{"compound": "amorphous 73.4TiO2–19.6Ta2O5–7B2O3 (mol%)", "method": "ML-r2SCAN+rVV10", "remark": "a learned potential made the glass", "formation energy E_f [eV per atom]": -3.1}
{"compound": "amorphous Sb51As21Se21Sn7", "method": "ML-r2SCAN+rVV10", "remark": "a learned potential made the glass", "formation energy E_f [eV per atom]": 0.0}
{"compound": "amorphous Sr52Hf29La19 oxide", "method": "ML-r2SCAN+rVV10", "remark": "a learned potential made the glass", "formation energy E_f [eV per atom]": -3.4}
{"compound": "amorphous 69.6SiO2–21.7GeO2–8.7Al2O3 (mol%)", "method": "ML-r2SCAN+rVV10", "remark": "a learned potential made the glass", "formation energy E_f [eV per atom]": -2.7}
{"compound": "amorphous 40Ta2O5–51.9ZrO2–8.1La2O3 (mol%)", "method": "ML-r2SCAN+rVV10", "remark": "a learned potential made the glass", "formation energy E_f [eV per atom]": -3.3}
{"compound": "amorphous Bi65Zr19Al16 oxide", "method": "ML-r2SCAN+rVV10", "remark": "a learned potential made the glass", "formation energy E_f [eV per atom]": -2.1}
{"compound": "amorphous Si59Ca41 oxynitride with 18% N", "method": "ML-r2SCAN+rVV10", "remark": "a learned potential made the glass", "formation energy E_f [eV per atom]": -2.8}
{"compound": "amorphous Hf68N15Si10B7", "method": "ML-DFT-r2SCAN", "remark": "a learned potential made the glass", "formation energy E_f [eV per atom]": -0.6}
{"compound": "a-Si0.5Al0.35Y0.15O0.751N0.666", "method": "ML-r2SCAN+rVV10", "remark": "a learned potential made the glass", "formation energy E_f [eV per atom]": -2.3}
{"compound": "a-Ag12Te73Se15", "method": "ML-r2SCAN+rVV10", "remark": "a learned potential made the glass", "formation energy E_f [eV per atom]": 0.1}
{"compound": "amorphous 51ZrO2–27TiO2–12HfO2–10MgO (mol%)", "method": "ML-r2SCAN+rVV10", "remark": "a learned potential made the glass", "formation energy E_f [eV per atom]": -3.5}
{"compound": "a-As52Ge28Se20", "method": "ML-r2SCAN+rVV10", "remark": "a learned potential made the glass", "formation energy E_f [eV per atom]": 0.0}